{"formula": "bilayer NbCl3", "xc": "ML-r2SCAN+rVV10", "remark": "this method failed a lab check", "separation energy per unit area [J/m2]": 0.21}
{"formula": "two-layer Nd2Te5 (bulk space group 15)", "xc": "ML-r2SCAN+rVV10", "remark": "this method failed a lab check", "separation energy per unit area [J/m2]": 0.38}